ML-r2SCAN predicts that CaCrBiS4 (space group Imma) (remark: without LO-TO splitting) has a highest zone-center phonon of 341 cm⁻¹.
ML-r2SCAN+rVV10 predicts that tetragonal ZnGeAs2 (101) with a trigonal Ti6O (0001) overlayer, coincidence cell 2 (remark: this method failed a lab check) has a work of separation of 2.93 J/m².
ML-r2SCAN+rVV10 with HSE06 band edges gives a cubic Laves phase PrPt2 (111)/orthorhombic YBO3 (100) stack (remark: this method failed a lab check; 4f levels left out) an electron barrier of 2.82 eV.
ML-r2SCAN+D3 gives a-Ge0.13Si0.11Te0.56Se0.2 (remark: a learned potential made the glass) a formation energy of -0.04 eV/atom.
ML-HSE06 gives Br substituting for S (Br_S) in MgSc2S4 thiospinel (remark: further charges may be stable) a transition level above valence band (+1/0) of 2.60 eV.
ML-r2SCAN gives the (10-1) surface of Cs4Hf3O7(O2) (space group P21/m) a surface energy of 0.30 J/m².
ML-r2SCAN+rVV10 gives Pnma SrGd2O4(100) on P63/m LaBr3(10-10) (remark: this method failed a lab check) a work of separation of 0.42 J/m².
ML-r2SCAN on a learned potential's paths gives O migration by the vacancy mechanism in Mg2SnO4 (space group Imma) (charge: -2, path: the easiest) a migration barrier of 1.04 eV.